Surrogate-model predictions

film of Nb21S8 (100) on Pb (100) / ML-r2SCAN+rVV10 / work of separation 1.8 J/m²
Pm-3m LaPd3(110) on Pm-3m LuPd(110) / ML-r2SCAN+rVV10 / work of separation 3.4 J/m²
film of Ni3Sn4 (001) on SiSe2 (110) / ML-r2SCAN+rVV10 (remark: this method failed a lab check: work of separation) / work of separation 0.4 J/m²
film of NiSi3P4 (100) on MgSiN2 (010) / ML-r2SCAN+rVV10 / work of separation 1 J/m²